Surrogate-model predictions

A C-on-Hf substitution neighboring a S-on-O substitution (C_Hf–S_O) in baddeleyite-type HfO2 was studied in ML-predicted HSE06 (remark: shallow levels aren't counted), where its transition level above valence band (+8/+6) equals 0.3 eV.

Within ML-HSE06, an As-on-Si substitution neighboring a Si vacancy (As_Si–V_Si) in 3C-SiC (F-43m, #216) is found to have a binding energy (positive if they attract) (As_Si(+1) + v_Si(-1) → As_Si–v_Si(0)) of 0.65 eV.